Sample: BiS (bismuth monosulfide). Known ML-estimated shear modulus: 18.0 GPa. Panel (b): Br2FH2IO6, room-temperature ML-estimated volume per atom 15.01 Å³/atom. The ML-estimated thermal conductivity λ of SrSe3 is usually quoted as 0.83 W/(m K). Does anyone have the ML-estimated band gap of Ba1.84Sr0.16V2ZnO8 (P21/c, monoclinic) handy?
It's 3.31 eV.